These calculated values have been blurred a little, so none is exact

monoclinic HfO2, Y_Hf-F_i complex; approximate HSE06 (remark: Y_Hf–F_i(0) can rearrange into a lower defect; the host may rearrange around Y_Hf–F_i(0); the host may rearrange around Y_Hf–F_i(-1); Y_Hf–F_i can rearrange into a lower defect); distance of the 0/-1 level below the conduction band: 4.66 eV